Task: estimate the ML-DFT-r2SCAN result for largely disordered LaPt on amorphous Al2O3 (remark: a learned potential made the glass).
Answer: unrelaxed work of separation 3.05 J/m^2

Q: What does ML-DFT-r2SCAN give for largely disordered RuY/a-Al2O3 (remark: a learned potential made the glass)?
A: The unrelaxed work of separation is 4.02 J/m^2.

Task: estimate the ML-DFT-r2SCAN result for crystalline W3NbOs4/a-Al2O3 (remark: a learned potential made the glass).
Answer: unrelaxed work of separation 2.52 J/m^2

Task: estimate the ML-DFT-r2SCAN result for Y3Mo/a-Al2O3 (remark: a learned potential made the glass).
Answer: unrelaxed work of separation 3.57 J/m^2

Q: What does ML-DFT-r2SCAN give for crystalline NbTiN2/a-HfSiO4, with 2 interfacial O atoms per nm² (remark: a learned potential made the glass)?
A: The unrelaxed work of separation is 2.18 J/m^2.

Task: estimate the ML-DFT-r2SCAN result for Ta3In on amorphous HfSiO4 (remark: a learned potential made the glass).
Answer: unrelaxed work of separation 0.80 J/m^2

Q: What does ML-DFT-r2SCAN give for crystalline V3WN4/a-HfO2 (remark: a learned potential made the glass)?
A: The unrelaxed work of separation is 2.00 J/m^2.

Task: estimate the ML-DFT-r2SCAN result for HfPd on amorphous HfO2 (remark: a learned potential made the glass).
Answer: unrelaxed work of separation 3.28 J/m^2

Q: What does ML-DFT-r2SCAN give for Mo3Sc on amorphous ZrO2 (remark: a learned potential made the glass)?
A: The unrelaxed work of separation is 3.87 J/m^2.

Task: estimate the ML-DFT-r2SCAN result for crystalline Al3Pt/a-Al2O3, with 4.5 interfacial O atoms per nm² (remark: a learned potential made the glass).
Answer: unrelaxed work of separation 2.58 J/m^2

Task: estimate the ML-DFT-r2SCAN result for AlCo/a-ZrO2 (remark: a learned potential made the glass).
Answer: unrelaxed work of separation 2.43 J/m^2

Task: estimate the ML-DFT-r2SCAN result for Hf3In/a-HfO2 (remark: a learned potential made the glass).
Answer: unrelaxed work of separation 2.98 J/m^2